Values estimated by a neural network for materials that may not exist (not calculations)

Calculations on ErTi2GaO7 (311) in #227 with ML-r2SCAN yield an adsorption energy of S by r2SCAN of -0.11 eV.

Calculations on Co2MnSi (210) in #216 with an ML model of the study of adsorption in HSE06 (starting from r2SCAN's structures) yield an adsorption energy of O by HSE06 of -0.73 eV.

With ML-r2SCAN, we obtain for the (210) surface of Ba4ZrAs4 in P42/nmc an adsorption energy of F by r2SCAN of -1.77 eV.

Calculations on Sr3Au3Al2 (001) in #63 with ML-RPBE yield an adsorption energy of H by RPBE of -0.32 eV.

With an ML model of the study of adsorption in HSE06+D4 (starting from r2SCAN's structures), we obtain for Sc4Sb3SeS (001) in #36 an adsorption energy of O by HSE06+D4 of -0.67 eV.

Calculations on CsCaFe4Bi4 (001) in #123 with ML-r2SCAN yield an adsorption energy of N by r2SCAN of 1.18 eV.

Calculations on the (110) surface of AlInAs2 in I-42d with ML-RPBE yield an adsorption energy of O by RPBE of 0.24 eV.

Calculations on the (001) surface of HfCo2Ni in P4/mmm with ML-RPBE yield an adsorption energy of O by RPBE of -1.25 eV.

With ML-RPBE, we obtain for Ta3Ti6Al2Mo5W (120) in #47 an adsorption energy of H by RPBE of -0.93 eV.

Calculations on Os2MoSb2Si5 (001) in #59 with an ML model of the study of adsorption in HSE06+D4 (starting from r2SCAN's structures) yield an adsorption energy of CO by HSE06+D4 of -1.75 eV.

With ML-r2SCAN, we obtain for Mn (100) in #225 an adsorption energy of H by r2SCAN of -0.55 eV.

Calculations on Zr3S2 (11-20) in #194 with ML-RPBE yield an adsorption energy of O by RPBE of -2.83 eV.

Calculations on the (110) surface of MnSi4IrW4 in Pmn21 with an ML model of the study of adsorption in HSE06+D4 (starting from r2SCAN's structures) yield an adsorption energy of C by HSE06+D4 of 1.66 eV.

With ML-BEEF-vdW, on RPBE's structures, we obtain for AlTiNS2 (10-10) in #164 an adsorption energy of H by BEEF-vdW of -0.33 eV.

With ML-RPBE, we obtain for HfSc4NbSi4 (121) in #83 an adsorption energy of OH by RPBE of -2.33 eV.

With an ML model of the study of adsorption in HSE06 (starting from r2SCAN's structures), we obtain for Nb2Ni3 (101) in #71 an adsorption energy of H by HSE06 of -0.96 eV.

With ML-RPBE, we obtain for the (010) surface of Sr2Be3C3P2 in Pnma an adsorption energy of NH by RPBE of 0.06 eV.

Calculations on the (116) surface of Ba4ScO4 in I4/m with ML-RPBE yield an adsorption energy of O by RPBE of -2.24 eV.

With an ML model of the study of adsorption in HSE06+D4 (starting from r2SCAN's structures), we obtain for BaPd2Bi2 (11-1) in #11 an adsorption energy of F by HSE06+D4 of -1.22 eV.

Calculations on Pt6Cu5Be (001) in #10 with ML-RPBE yield an adsorption energy of OH by RPBE of 0.61 eV.

Calculations on Ti2FeRu4RhCu2 (10-1) in #10 with ML-r2SCAN yield an adsorption energy of H by r2SCAN of -0.87 eV.

With ML-RPBE, we obtain for the (10-14) surface of Sc4CuS2 in R-3m an adsorption energy of COOH by RPBE of -2.40 eV.

Calculations on AlTi (041) in #67 with ML-r2SCAN yield an adsorption energy of H by r2SCAN of -0.91 eV.

Calculations on the (105) surface of SnAl2 in I4/mmm with ML-RPBE yield an adsorption energy of H by RPBE of 0.14 eV.